Output of a DFT surrogate for known or invented materials (not first-principles results):

According to ML-DFT-r2SCAN, rhombohedral SnBi₂SrO₆ [R3] has a magnitude of the hydrostatic piezoelectric coefficient d_h of 29.26 pC/N.